In place of calculations or measurements, all entries below give a machine-learned model's estimate of what the named method would yield. Some random noise has been added.

For a film of Cu(111) on Ti-terminated Ti5Si3(10-11) with B at 4.9 atoms per nm² at the interface (remark: this method has passed no lab check, and failed one on pairs that react), ML-r2SCAN+rVV10 gives the relaxed film-substrate work of separation as 3.4 J/m².
With exchange and correlation described by ML-r2SCAN+rVV10, the relaxed separation work for a film of Cu(111) on Hf-terminated HfB2(0001) with 1.3e15 atoms/cm² of S at the interface (remark: this method has passed no lab check, and failed one on pairs that react) is about 1.7 J/m².
The entry for an interface holding an amount of B equivalent to 0.58 ML between Os(0001) and PdCoO2(01-12) (remark: not checked against measurements) records the ML-r2SCAN relaxed film-substrate work of separation as about 2.6 J/m².
Modelling Sb(0001) on Nb-terminated NbB2(0001) with a sheet density of 5.5e14 H atoms per cm² where the two meet (remark: this method has passed no lab check, and failed one on pairs that react) with ML-r2SCAN+rVV10, one finds that the interfacial work of separation is about 1.4 J/m².
When Au(111)/SnO2(101) with N at a dose of 1.8e14 cm^-2 between film and substrate (remark: not checked against measurements) is treated with ML-r2SCAN, the relaxed film-substrate work of separation is about 0.43 J/m².
For Ta-terminated Ta2B(001) covered first with F at a coverage of 0.58 ML and then with NiAl(110) (remark: not checked against measurements), ML-r2SCAN gives the relaxed separation work as 0.17 J/m².
ML-r2SCAN | the RuAl(110)/MoB2(10-14) interface after the addition of 0.44 ML of F (remark: not checked against measurements) | work of separation (relaxed separated slabs minus the joined interface, per unit area, with the impurity on its preferred side) | 1.1 J/m²
The ML-r2SCAN relaxed work of separation (cost per unit area of detaching the film, with the impurity on the more favourable face) for Ag(001)/CaF2(111) with B at 10.1 atoms per nm² between film and substrate (remark: not checked against measurements) is about 0.3 J/m².
With ML-r2SCAN, the relaxed separation energy per unit area for Rh(001) deposited over a sheet density of 2.5e14 Cl atoms per cm² on ZrSiO4(101) (remark: not checked against measurements) is 0.5 J/m².
For an overlayer of Rh(111) on WO3(010) with a sheet density of 9.9e14 F atoms per cm² at the buried interface (remark: this method failed a lab check: a work of adhesion's change between two substrates), we find the ML-r2SCAN+rVV10 relaxed separation work to be 0.7 J/m².
ML-r2SCAN+rVV10 puts the relaxed adhesion energy (work per area to split the interface, minimized over which surface keeps the impurity) for the In(101)/Ta-terminated tungsten carbide-structured TaN(0001) boundary decorated with 4.5e14 B atoms per square centimetre (remark: this method has passed no lab check, and failed one on pairs that react) at about 2.7 J/m².
Turning to the Ru(0001)/LaAlO3(10-14) junction incorporating 9.9e14 atoms/cm² of S (remark: this method failed a lab check: a work of adhesion's change between two substrates), the ML-r2SCAN+rVV10 interfacial work of separation (both surfaces relaxed, impurity retained by the one that binds it more strongly) amounts to about 0.6 J/m².
Within the ML-r2SCAN approximation, the work of adhesion (energy per area to part the interface into relaxed surfaces, leaving the impurity where the energy is lower) for Pb(001) on Pd2Si(10-11) with Si at a coverage of 0.57 ML where the two meet (remark: not checked against measurements) takes the value about 0.98 J/m².
